SnThRb₂Te₄ [No. 10] | ML-r2SCAN + spin-orbit coupling | conduction-band spin-splitting coefficient α 0.0000 eV Å
UY₂Sr₃P₆ [No. 12] | ML-r2SCAN + spin-orbit coupling | conduction-band spin-splitting coefficient α 0.0000 eV Å
GeNO₃F [No. 14] | ML-r2SCAN + spin-orbit coupling | conduction-band spin-splitting coefficient α 0.0000 eV Å
C₂₈H₂₂Cl₄N₂Fe [No. 2] | ML-r2SCAN + spin-orbit coupling | conduction-band spin-splitting coefficient α 0.0000 eV Å
Cs2RhP [Cmcm] | ML-r2SCAN + spin-orbit coupling | conduction-band spin-splitting coefficient α 0.0000 eV Å
MgK₂CsCl₅ [No. 4] | ML-r2SCAN + spin-orbit coupling | conduction-band spin-splitting coefficient α 0.0668 eV Å
CaSbS₂F [No. 129] | ML-r2SCAN + spin-orbit coupling | conduction-band spin-splitting coefficient α 0.0000 eV Å
C₄H₄IKO₅ [No. 14] | ML-r2SCAN + spin-orbit coupling | conduction-band spin-splitting coefficient α 0.0000 eV Å
ScTlLi₂Cl₆ [No. 148] | ML-r2SCAN + spin-orbit coupling | conduction-band spin-splitting coefficient α 0.0000 eV Å
C₈H₁₂BrN₃O [No. 2] | ML-r2SCAN + spin-orbit coupling | conduction-band spin-splitting coefficient α 0.0000 eV Å
TmLiSi₂O₆ [No. 14] | ML-r2SCAN + spin-orbit coupling | conduction-band spin-splitting coefficient α 0.0000 eV Å
CuZn2InSe4 [P21/c] | ML-r2SCAN + spin-orbit coupling | conduction-band spin-splitting coefficient α 0.0409 eV Å